{"compound": "monolayer HfSe2 on Ta2Se", "method": "ML-r²SCAN+rVV10 with HSE06 band edges", "remark": "this method failed a lab check", "n-SBH [eV]": 0.18}
{"compound": "CaGe₂O₅", "space_group": "No. 2", "system": "Mg_Ca defect, in the growth that favours it most", "method": "ML-r²SCAN with HSE06 band edges", "remark": "further charges may be stable", "midgap formation energy [eV]": 0.63}
{"compound": "amorphous Nb65Ta21Ti14 oxide", "method": "ML-r²SCAN+rVV10", "remark": "a learned potential made the glass", "energy of formation from the elements [eV atom⁻¹]": -2.93}
{"compound": "non-crystalline 76.5SnO₂–11.7In₂O₃–11.7Al₂O₃ (mol%)", "method": "ML-r²SCAN", "remark": "a learned potential made the glass", "DC dielectric constant": 14.0}
{"compound": "La₂PtAuGe₂", "space_group": "No. 164", "method": "ML-r²SCAN+D4", "formation enthalpy [eV atom⁻¹]": -1.05}
{"compound": "Hf4Zn2Co3Ge10", "space_group": "P4/mmm", "method": "ML-r²SCAN", "predicted band gap [eV]": 0.00}
{"compound": "BaReO₄", "space_group": "No. 148", "method": "ML-r²SCAN", "shear modulus G [GPa]": 21.7}
{"compound": "N₂Mg₃Pt", "space_group": "No. 166", "method": "ML-r²SCAN", "bulk modulus K [GPa]": 130}
{"compound": "LuIn", "space_group": "No. 123", "system": "(001) surface", "method": "ML-r²SCAN", "surface energy σ [J/m2]": 1.35}
{"compound": "KInW₂O₈", "space_group": "No. 1", "method": "ML-r²SCAN", "predicted band gap [eV]": 3.85}
{"compound": "FeCu2Au15In2", "space_group": "Pm", "system": "(001) surface", "method": "ML-r²SCAN", "surface energy σ [J/m2]": 0.86}
{"compound": "La₁₂Cu₅In", "space_group": "No. 71", "method": "ML-r²SCAN", "plasma energy [eV]": 1.81}
{"compound": "In₀.₅₆₂₅Al₀.₁₈₇₅Ga₀.₂₅Sb/InSb interface, coherently strained to (001)-oriented CdTe", "method": "ML-HSE06+SOC", "remark": "this method failed a lab check", "ΔEc (InSb relative to In₀.₅₆₂₅Al₀.₁₈₇₅Ga₀.₂₅Sb) [eV]": -0.15}
{"compound": "Sr₃Lu₄O₉", "space_group": "No. 146", "method": "ML-r²SCAN", "isotopically pure average lattice thermal conductivity at 300 K (r2SCAN, BTE) [W/m·K]": 3.4}
{"compound": "Mg₂Sr₃O₈", "space_group": "No. 186", "method": "ML-r²SCAN+U and HSE06", "high-frequency dielectric constant ε∞": 2.93}
{"compound": "Sc₄SnTe₂", "space_group": "No. 122", "system": "(110) surface", "method": "ML-r²SCAN", "surface energy σ [J/m2]": 0.81}
{"compound": "ordered YSe₀.₅S₁.₅", "space_group": "No. 10", "method": "ML-r²SCAN+rVV10", "bulk modulus K [GPa]": 68}
{"compound": "Ca₂VO₃", "space_group": "No. 71", "system": "at 300 K", "method": "ML-r²SCAN+U", "lattice thermal conductivity without isotope scattering [W/m·K]": 24.2}
{"compound": "Al2GeO4F2", "space_group": "Pnma", "system": "Mg on Al's site", "method": "ML-r²SCAN with HSE06 band edges", "remark": "further charges may be stable", "(+/0) defect level above the top of the valence band [eV]": 0.37}
{"compound": "SrTlAsO₅", "space_group": "No. 152", "system": "carriers: electrons", "method": "ML-HSE06 with spin-orbit coupling where it matters, over all directions", "electron effective mass [m0]": 0.40}
{"compound": "Sc₃AuAl₂", "space_group": "No. 123", "method": "ML-r²SCAN", "bulk modulus K [GPa]": 90}
{"compound": "Sr₂GdCu₃O₆", "space_group": "No. 123", "method": "ML-r²SCAN+U", "remark": "without LO-TO splitting", "highest phonon wavenumber at q = 0 (without LO–TO splitting) [cm⁻¹]": 645}
{"compound": "amorphous Y61Mg28Al11 oxynitride with 37% N", "method": "an ML model of a learned potential", "dens. [g/cm^3]": 4.40}
{"compound": "V₅Sb(PO₄)₆", "space_group": "No. 1", "method": "ML-r²SCAN+U", "formation enthalpy [eV atom⁻¹]": -2.44}